Estimates, from a fitted model

Columns: ML-estimated bulk modulus [GPa]; ML-estimated formation enthalpy [eV/atom]
CsAlSi0.5Ge0.5O4: 49.7 -2.88
Ge7Co3: 138 -0.14
K3RbPdO4: 35.5 -1.30
BaMo2Se5: 46.4 -1.01
CaB2PbO6: 114 -2.39
Ba2PtO4: 105 -2.14
Si0.9Ge0.1B3 (Imma): 146 -0.09
La4Al6Cd2Hg3S20: 50 -1.42
Tb2VInO7: 142 -3.05
Zr0.3Se0.7: 36.6 -1.46
CaAl4CdS8: 43.9 -1.43
Cs2TeS4: 13.7 -0.76
TiLaBi: 59 -0.73
Ca0.9988Ni0.0012CO3: 71 -2.52
Zn(FeP3)4: 146 -0.45
BaYb2S4: 64 -2.29
In2Au3: 93 -0.20
Ti0.72Zr0.28: 97 -0.03
Mg2.94Hg0.06Sb2 (P-3m1): 39.0 -0.48
LaPt0.94Ge3.06: 106 -0.79
Ba3Si9CB36: 149 -0.26
NbMn: 165 -0.14
MgZrAlC: 110 -0.52
Fe0.5Cr0.5H3: 57 0.09